Approximate values from a learned model for known or invented materials (not calculations)

MnGeRh4Ga2 (P4/mmm) was studied in ML-DFT-r2SCAN, where its single-crystal elastic constant C66 equals 72.6 GPa.

Within ML-HSE06+SOC, InAlP (75% In)/In0.5Ga0.5As0.875P0.125 on a (001) AlAs0.375P0.625 substrate is found to have a predicted Eg(In0.5Ga0.5As0.875P0.125) of 0.92 eV.

O6H18FeHgN4Sb2Pd5 (P-1) was studied in ML-r2SCAN+rVV10, where its volume per atom equals 10.3 A^3/atom.

BiMg2O4 (Cmm2) was studied in ML-DFT-r2SCAN, where its intensity reflection coefficient at 633 nm equals 13.2 %.